Estimates from a network trained on simulations for possibly hypothetical materials.

orthorhombic Cs2Rb3V5O15 (Cmc21) by ML-r²SCAN+rVV10 shifted to the HSE06 gap -> predicted absorption onset energy minus bandgap 0.041 eV
Hf21Mn8C12Bi7 (Fm-3m), neutral Bi vacancy, Bi-rich by ML-r²SCAN -> variation of the total magnetic moment 0.01 μB
orthorhombic Cs2SeO4 (Pnma) by ML-r²SCAN -> wavenumber of the most intense infrared band 876 cm^-1
monoclinic SrP3 (C2/m), Al-on-P substitution (Al_P), in the growth that favours it most by ML-r²SCAN with HSE06 band edges (remark: further charges may be stable) -> ΔE_f(q = -1) with the Fermi energy at the VBM 2.20 eV